Estimates, from a fitted model

For each compound: ML-estimated highest phonon frequency [THz]; ML-estimated Debye temperature [K]; ML-estimated nanoindentation hardness [GPa]
Eu0.25La0.75 is 3.4 130 0.416
HfRb2I6 is 5.3 110 0.65
Fe6C5 is 24 590 13.7
YbTl3 is 3.6 120 0.65